# Properties predicted by machine learning for real and hypothetical materials (not calculations)

Q: What does ML-HSE06 give for AgMg2GaS4 (Pmn21)?
A: The estimated band gap is 3.4 eV.